Estimates from a network trained on simulations (not calculations)

Formula	Symmetry	Theory	Remark	E$_{vac}$ − E$_{VBM}$ [eV]
AgNdBr$_{4}$(10$\bar{1}$)	P$\bar{1}$	ML-r2SCAN+rVV10	4f levels left out	6.72